Estimates from a network trained on simulations for possibly hypothetical materials (not simulated directly).

When Au9SnNi24Cu6V2 in P4/mmm is calculated with ML-DFT-r2SCAN, the ΔEf is 0.00 eV/atom.